Machine-learning estimates, not calculations

ML-estimated r2SCAN+rVV10 predicts that F-43m ZnSe(110) on Pmn21 AgCd2GaS4(100) has a work of separation of 0.38 J/m².

ML-estimated r2SCAN+rVV10 gives Fd-3m C(110) on P213 FeSi(110) a work of separation of 4.23 J/m².

ML-estimated r2SCAN+rVV10 gives Li2CeP2(0001) with a hafnium(0001) overlayer (remark: this method failed a lab check: work of separation) a work of separation of 2.04 J/m².

ML-estimated r2SCAN+rVV10 predicts that SrZn2P2(10-11) with a silver bromide (100) overlayer has a work of separation of 0.88 J/m².

ML-estimated r2SCAN+rVV10 gives manganese sulfide (100) with a titanium trialuminide (001) overlayer (remark: this method failed a lab check: work of separation) a work of separation of 2.14 J/m².

ML-estimated r2SCAN+rVV10 gives Si3Ge(112) [diamond structure (110)] with a TiRe(100) overlayer (remark: this method failed a lab check: work of separation) a work of separation of 5.48 J/m².

ML-estimated r2SCAN+rVV10 gives P3121 Te(10-10) on I4/mcm SrS2(001) a work of separation of 0.28 J/m².

ML-estimated r2SCAN+rVV10 predicts that Zr5Al3C(0001) with an iron palladium (101) overlayer has a work of separation of 3.53 J/m².

ML-estimated r2SCAN+rVV10 gives scandium arsenide (100) with a triiron silicide (110) overlayer a work of separation of 2.27 J/m².

ML-estimated r2SCAN+rVV10 predicts that SrCuAs(10-10) with a Ba3TiS5(001) overlayer has a work of separation of 0.89 J/m².

ML-estimated r2SCAN+rVV10 gives P63/mmc Mg(10-10) on Pmmn Ag3Sn(001) a work of separation of 1.51 J/m².

ML-estimated r2SCAN+rVV10 gives LaMg3(100) with a molybdenum(111) overlayer a work of separation of 2.93 J/m².

ML-estimated r2SCAN+rVV10 predicts that cesium tellurium bromide (100) with a HfMo2(100) overlayer (remark: this method failed a lab check: work of separation) has a work of separation of 0.72 J/m².

ML-estimated r2SCAN+rVV10 predicts that P6/mmm LaCu2(10-11) on Cmc21 Ge2ON2(100) (remark: this method failed a lab check: work of separation) has a work of separation of 3.41 J/m².

ML-estimated r2SCAN+rVV10 gives cubic carbon(110) with a cadmium cyanamide (11-20) overlayer a work of separation of 1.33 J/m².

ML-estimated r2SCAN+rVV10 gives cerium(001) on a TiAl-terminated antiperovskite-structured Ti3AlC(001) substrate (remark: this method has passed no lab check, and failed one on pairs that react) a work of separation of 2.4 J/m².

ML-estimated r2SCAN+rVV10 predicts that Imma BaAg2(011) on P63/mmc Cr2AlC(0001) has a work of separation of 2.06 J/m².

ML-estimated r2SCAN+rVV10 gives W(110) on ReB2(11−20) (rhenium diboride structure) (remark: this method has passed no lab check, and failed one on pairs that react) a work of separation of 5.84 J/m².

ML-estimated r2SCAN+rVV10 gives LiTl(110) with a MnIr(101) overlayer a work of separation of 2.36 J/m².

ML-estimated r2SCAN+rVV10 gives Pm-3m HfIr3(100) on R-3m NaHoS2(10-11) (remark: this method failed a lab check: work of separation) a work of separation of 1.96 J/m².

ML-estimated r2SCAN+rVV10 gives barium hydride chloride (001) with a Pd13Te3(100) overlayer (remark: this method failed a lab check: work of separation) a work of separation of 0.7 J/m².

ML-estimated r2SCAN+rVV10 gives Ba2Bi2O5(10-1) with a MgPd(111) overlayer (remark: this method failed a lab check: work of separation) a work of separation of 1.33 J/m².

ML-estimated r2SCAN+rVV10 gives lead(111) on a silicon carbide (10−10) (4H type) substrate (remark: this method failed its lab check) a work of separation of 1.85 J/m².

ML-estimated r2SCAN+rVV10 predicts that sodium chloride (110) with a potassium nickel trifluoride (100) overlayer has a work of separation of 0.64 J/m².